Neural-network predictions for real and hypothetical materials:

an ML model of a dielectric-dependent hybrid+SOC run on LaScO3/SrHfO3 on Ca0.5Pb0.5Zr0.5Hf0.5O3(001) (remark: this method failed a lab check) finished: hole barrier from LaScO3 into SrHfO3 = 0.56 eV
an ML model of a dielectric-dependent hybrid+SOC run on Ca0.5Pb0.5HfO3/Sr0.5Pb0.5HfO3, (001) orientation, at the in-plane lattice constant of PbHfO3 (remark: this method failed a lab check) finished: hole barrier from Ca0.5Pb0.5HfO3 into Sr0.5Pb0.5HfO3 = 0.17 eV